ML-r2SCAN shifted to the HSE06 gap predicts that ZnB2O4 [Fd-3m] has a photovoltaic efficiency limit of a 0.5 μm film from direct optical transitions of 0 %. ML-r2SCAN shifted to the HSE06 gap predicts that K6Ir2O9 [Cm] has a photovoltaic efficiency limit of a 0.5 μm film from direct optical transitions of 19 %. ML-r2SCAN+rVV10 shifted to the HSE06 gap predicts that Pb2SnSe3 [Cmc21] has a photovoltaic efficiency limit of a 0.5 μm film from direct optical transitions of 23 %. ML-r2SCAN shifted to the HSE06 gap predicts that SrMg2Ti2O7 [Imm2] has a photovoltaic efficiency limit of a 0.5 μm film from direct optical transitions of 0 %. ML-r2SCAN+rVV10 shifted to the HSE06 gap predicts that AlSeF [P3m1] has a photovoltaic efficiency limit of a 0.5 μm film from direct optical transitions of 0 %. ML-r2SCAN+rVV10 shifted to the HSE06 gap predicts that Ag2CdGeSeS3 [P21] has a photovoltaic efficiency limit of a 0.5 μm film from direct optical transitions of 26 %. ML-r2SCAN shifted to the HSE06 gap gives K2BeGaO3 [R-3m] a photovoltaic efficiency limit of a 0.5 μm film from direct optical transitions of 0 %. ML-r2SCAN shifted to the HSE06 gap predicts that Mg8Cd8O15S [P1] has a photovoltaic efficiency limit of a 0.5 μm film from direct optical transitions of 12 %. ML-r2SCAN+rVV10 shifted to the HSE06 gap predicts that K5GeSb3 [P21/c] has a photovoltaic efficiency limit of a 0.5 μm film from direct optical transitions of 28 %. ML-r2SCAN+rVV10 shifted to the HSE06 gap predicts that HfGeSe4 [Cmc21] has a photovoltaic efficiency limit of a 0.5 μm film from direct optical transitions of 22 %. ML-r2SCAN shifted to the HSE06 gap predicts that Hf2ZrN4 [Cmcm] has a photovoltaic efficiency limit of a 0.5 μm film from direct optical transitions of 12 %. ML-r2SCAN shifted to the HSE06 gap predicts that wadeite-type Rb2TiSi3O9 has a photovoltaic efficiency limit of a 0.5 μm film from direct optical transitions of 0 %. ML-r2SCAN+U shifted to the HSE06 gap predicts that C2NiMnO6 [P21/c] has a photovoltaic efficiency limit of a 0.5 μm film from direct optical transitions of 0 %. ML-r2SCAN shifted to the HSE06 gap + spin-orbit coupling gives ZrNCl [Pmmn] a photovoltaic efficiency limit of a 0.5 μm film from direct optical transitions of 6 %. ML-r2SCAN shifted to the HSE06 gap predicts that Th6Pa2CoPt3Se24 [P-1] has a photovoltaic efficiency limit of a 0.5 μm film from direct optical transitions of 24 %. ML-r2SCAN+rVV10 shifted to the HSE06 gap predicts that KLiPtI6 [P312] has a photovoltaic efficiency limit of a 0.5 μm film from direct optical transitions of 21 %.